Machine-learning estimates, not calculations

ML-predicted HSE06 run on wurtzite AlN, substitutional S on the N sublattice next to Se substituting for N finished: binding energy (positive if they attract) (S_N(+1) + Se_N(+1) → S_N–Se_N(+2)) = -0.5 eV
ML-predicted HSE06 run on silicon, silicon vacancy beside a Ge_Si substitution finished: fixed-charge binding energy (q = -1) = 0.44 eV
surrogate HSE06 run on α-quartz SiO2, I_O substitutional defect immediately neighbouring the H_i defect finished: energy released by the reaction I_O(+1) + H_i(+1) → I_O–H_i(+2) = -0.67 eV
ML-predicted HSE06 run on bixbyite In2O3 (Ia-3), single As atom replacing O as a nearest neighbour of the F_O substitutional defect finished: binding energy of the pair in charge state +6 = -1.29 eV
surrogate HSE06 run on 4H-SiC, complex of chlorine in place of one carbon atom and a Cl_C substitution finished: binding energy (positive if they attract) (Cl_C(-1) + Cl_C(-1) → Cl_C–Cl_C(-2)) = 0.63 eV
estimated HSE06 run on zinc-blende BAs, Re at a site normally held by B paired with substitutional Nb on the B site at nearest-neighbour distance finished: complex binding energy with E_F at the valence band's top = -0.94 eV
ML-predicted HSE06 run on sapphire (Al2O3), W at a site normally held by Al and an interstitial H atom side by side finished: pair binding energy at total charge -1 = 1.5 eV
ML-estimated HSE06 run on beta-Ga2O3 (C2/m), O vacancy and F at an interstitial site side by side finished: binding energy of the +1 complex = 2.14 eV
ML-predicted HSE06 run on wurtzite GaN, Cu occupying one Ga site and Ge occupying one Ga site on neighbouring sites finished: binding energy of the pair in charge state 0 = 0.56 eV
ML-estimated HSE06 run on m-HfO2, 1NN complex of one F atom in place of a host O atom with the Cd_Hf substitutional defect finished: Fermi-level-dependent binding energy at the conduction band's bottom = 0.79 eV
estimated HSE06 run on cubic diamond (C), interstitial O beside S replacing a C atom finished: binding energy for S_C(0) + O_i(0) → S_C–O_i(0) = 4.39 eV
ML-predicted HSE06 run on romarchite (SnO), chlorine atom occupying an oxygen site next to an oxygen vacancy finished: binding energy (attraction positive) for Cl_O(+1) + v_O(+2) → Cl_O–v_O(+3) = -0.12 eV
ML-estimated HSE06 run on monoclinic ZrO2 (P21/c), complex of substitutional N on the O sublattice and an extra, interstitial Mn atom finished: fixed-charge binding energy (q = -2) = 0 eV
surrogate HSE06 run on zinc-blende GaAs, nearest-neighbour configuration of the F_As substitutional defect and an extra Li atom between lattice sites finished: binding energy (positive if they attract) (between neutral defects) = 0.67 eV
estimated HSE06 run on C-type Y2O3, Zn on Y's site next to interstitial Ni finished: energy gain upon Zn_Y(-3) + Ni_i(0) → Zn_Y–Ni_i(-3) = 1.17 eV
estimated HSE06 run on InGaZnO4 (P2/m), Hf_In-W_Zn pair, an ordered alloy finished: binding energy (positive if they attract) (between neutral defects) = -0.2 eV
estimated HSE06 run on BN (F-43m), interstitial F paired with the Na interstitial at nearest-neighbour distance finished: Fermi-level-dependent binding energy at the conduction band's bottom = 1.32 eV
ML-HSE06 run on zinc-blende SiGe (F-43m), single Cd atom replacing Ge adjacent to a single Au atom replacing Si, an ordered alloy finished: binding energy (Fermi level at mid-gap) = 0.62 eV
ML-predicted HSE06 run on Si2N2O (Cmc21), complex of substitutional Ag on the Si sublattice and C substituting for N finished: reaction energy gain for Ag_Si(-2) + C_N(0) → Ag_Si–C_N(-2) = 0.74 eV
estimated HSE06 run on fluorite CeO2, nearest-neighbor pair of interstitial H and Ag in place of one Ce atom finished: charge-neutral pair binding energy = 3.46 eV
estimated HSE06 run on HfSiO4 (I41/amd), substitutional W on the Hf site adjacent to the La-on-Hf substitution finished: pair binding energy (La_Hf(-1) + W_Hf(-3) → La_Hf–W_Hf(-4)) = -0.64 eV
ML-predicted HSE06 run on 2H-WSe2 (P63/mmc), Hf atom occupying a W site beside Cu on the W site finished: binding energy (positive if they attract) (between neutral defects) = 0.72 eV
ML-HSE06 run on ZrSiO4 (I41/amd), Se_O-V_Si pair finished: binding energy (positive if they attract) (Fermi level at the valence band's top) = 5.6 eV
ML-HSE06 run on rutile SnO2, nearest-neighbour configuration of the Be_Sn substitutional defect and one Na atom in an interstitial position finished: fixed-charge binding energy for Be_Sn(0) + Na_i(+1) → Be_Sn–Na_i(+1) = 0.76 eV